At the ML-DFT (r2SCAN) level, HfSiO4 covered by Be (remark: a learned potential made the glass) shows an unrelaxed Wad of 2.07 J/m^2.

According to ML-DFT (r2SCAN), HfO2 covered by Mo3Mg, with 2 interfacial O atoms per nm² (remark: a learned potential made the glass) has an unrelaxed Wad of 2.98 J/m^2.

According to ML-DFT (r2SCAN), HfO2 covered by crystalline TcBi (remark: a learned potential made the glass) has an unrelaxed Wad of 0.28 J/m^2.

According to ML-DFT (r2SCAN), ZrO2 covered by crystalline Ta3Ga (remark: a learned potential made the glass) has an unrelaxed Wad of 3.49 J/m^2.

At the ML-DFT (r2SCAN) level, HfSiO4 covered by W3Ta, with 2 interfacial O atoms per nm² (remark: a learned potential made the glass) shows an unrelaxed Wad of 1.88 J/m^2.

At the ML-DFT (r2SCAN) level, BiTa on amorphous ZrO2 with 2 O/nm² between them (remark: a learned potential made the glass) shows an unrelaxed Wad of 1.45 J/m^2.

According to ML-DFT (r2SCAN), SiO2 covered by Pd3Cu (remark: a learned potential made the glass) has an unrelaxed Wad of 0.49 J/m^2.

At the ML-DFT (r2SCAN) level, Ga3Sb on amorphous ZrO2 (remark: a learned potential made the glass) shows an unrelaxed Wad of 0.71 J/m^2.

At the ML-DFT (r2SCAN) level, ZrO2 covered by GaLa (remark: a learned potential made the glass) shows an unrelaxed Wad of 3.25 J/m^2.

According to ML-DFT (r2SCAN), HfO2 covered by TiBa (remark: a learned potential made the glass) has an unrelaxed Wad of 2.58 J/m^2.

At the ML-DFT (r2SCAN) level, crystalline Pd on amorphous Al2O3 (remark: a learned potential made the glass) shows an unrelaxed Wad of 0.98 J/m^2.

According to ML-DFT (r2SCAN), Al2O3 covered by crystalline TaTi (remark: a learned potential made the glass) has an unrelaxed Wad of 3.86 J/m^2.

At the ML-DFT (r2SCAN) level, HfO2 covered by crystalline Nb3Ru, with 2 interfacial O atoms per nm² (remark: a learned potential made the glass) shows an unrelaxed Wad of 3.22 J/m^2.

At the ML-DFT (r2SCAN) level, ZrO2 covered by Co3Zr, with 7 interfacial O atoms per nm² (remark: a learned potential made the glass) shows an unrelaxed Wad of 3.45 J/m^2.

At the ML-DFT (r2SCAN) level, ZrO2 covered by VPd (remark: a learned potential made the glass) shows an unrelaxed Wad of 2.48 J/m^2.

According to ML-DFT (r2SCAN), HfSiO4 covered by OsPb (remark: a learned potential made the glass) has an unrelaxed Wad of 0.17 J/m^2.

At the ML-DFT (r2SCAN) level, TiSi on amorphous HfSiO4 (remark: a learned potential made the glass) shows an unrelaxed Wad of 1.49 J/m^2.

At the ML-DFT (r2SCAN) level, Al2O3 covered by Ta3Mo (remark: a learned potential made the glass) shows an unrelaxed Wad of 2.92 J/m^2.

According to ML-DFT (r2SCAN), HfO2 covered by Lu3Nb (remark: a learned potential made the glass) has an unrelaxed Wad of 4.01 J/m^2.

At the ML-DFT (r2SCAN) level, Al2O3 covered by crystalline Mo3NbC4, with 2 interfacial O atoms per nm² (remark: a learned potential made the glass) shows an unrelaxed Wad of 2.25 J/m^2.

According to ML-DFT (r2SCAN), ZrO2 covered by HfAl3 (remark: a learned potential made the glass) has an unrelaxed Wad of 2.21 J/m^2.

According to ML-DFT (r2SCAN), HfO2 covered by AgMo (remark: a learned potential made the glass) has an unrelaxed Wad of 0.81 J/m^2.

At the ML-DFT (r2SCAN) level, HfO2 covered by VHf (remark: a learned potential made the glass) shows an unrelaxed Wad of 3.92 J/m^2.

At the ML-DFT (r2SCAN) level, HfO2 covered by crystalline TaHf (remark: a learned potential made the glass) shows an unrelaxed Wad of 3.74 J/m^2.

According to ML-DFT (r2SCAN), HfO2 covered by Ti3Zr, with 7 interfacial O atoms per nm² (remark: a learned potential made the glass) has an unrelaxed Wad of 3.41 J/m^2.

According to ML-DFT (r2SCAN), HfO2 covered by crystalline Mo3AlN4 (remark: a learned potential made the glass) has an unrelaxed Wad of 2.44 J/m^2.

At the ML-DFT (r2SCAN) level, ZrO2 covered by crystalline Sb3MoN4, with 4.5 interfacial O atoms per nm² (remark: a learned potential made the glass) shows an unrelaxed Wad of 3.14 J/m^2.

According to ML-DFT (r2SCAN), Sr3Hf on amorphous SiO2 (remark: a learned potential made the glass) has an unrelaxed Wad of 3.10 J/m^2.

According to ML-DFT (r2SCAN), largely disordered Zr3Pt on amorphous ZrO2 with 4.5 O/nm² between them (remark: a learned potential made the glass) has an unrelaxed Wad of 4.12 J/m^2.

At the ML-DFT (r2SCAN) level, HfSiO4 covered by largely disordered Ca3Ni (remark: a learned potential made the glass) shows an unrelaxed Wad of 2.91 J/m^2.

According to ML-DFT (r2SCAN), HfO2 covered by crystalline Ta3YN4 (remark: a learned potential made the glass) has an unrelaxed Wad of 1.83 J/m^2.

At the ML-DFT (r2SCAN) level, ZrO2 covered by crystalline Ag3Ti (remark: a learned potential made the glass) shows an unrelaxed Wad of 2.33 J/m^2.